Approximate values from a learned model for possibly hypothetical materials (not first-principles results)

crystal  symmetry  method  shear modulus [GPa]
Y8Pd24Ru  Pm-3m, No. 221  ML-r²SCAN  53
Ba3Sc4C14  Pmmn, No. 59  ML-r²SCAN  49
Ba3Ca2La4Ti6  I4/mmm, No. 139  ML-r²SCAN  13.0
Sr3Au2Y4  C2/m, No. 12  ML-r²SCAN  15.3
HoScAu2  P4/mmm, No. 123  ML-r²SCAN  35.9
Pt3Pd5  Pmm2, No. 25  ML-r²SCAN  55
NaNiP3SO11  P-1  ML-r2SCAN+U  32.0
InGaSb2  Pmc21, No. 26  ML-r2SCAN+rVV10  26.1
CaYIr2Pd2  P-3m1, No. 164  ML-r²SCAN  47.2
Cs2HgPo  Fm-3m  ML-r2SCAN+rVV10  7.9
Y2SnS5  Imm2, No. 44  ML-r2SCAN+rVV10  21.8
TiWFe3Be  P63mc  ML-r²SCAN  103